According to ML-r2SCAN, the Ba impurity in Pd at T = 750 K has a grain-boundary segregation free energy ΔG_seg of -1.40 eV.

At the ML-r2SCAN level, Sn in Ta at 800 K shows a grain-boundary segregation free energy ΔG_seg of -0.43 eV.

At the ML-r2SCAN level, Mn in Ti at 550 K shows a grain-boundary segregation free energy ΔG_seg of -0.17 eV.

According to ML-r2SCAN, the V impurity in Pd at T = 400 K has a grain-boundary segregation free energy ΔG_seg of -0.11 eV.

At the ML-r2SCAN level, the H impurity in Pt at T = 800 K shows a grain-boundary segregation free energy ΔG_seg of -0.12 eV.

According to ML-r2SCAN, the Cd impurity in Pt at T = 650 K has a grain-boundary segregation free energy ΔG_seg of -0.20 eV.

At the ML-r2SCAN level, the Ca impurity in Ir at T = 550 K shows a grain-boundary segregation free energy ΔG_seg of -1.51 eV.

According to ML-r2SCAN, the La impurity in Ta at T = 550 K has a grain-boundary segregation free energy ΔG_seg of -1.35 eV.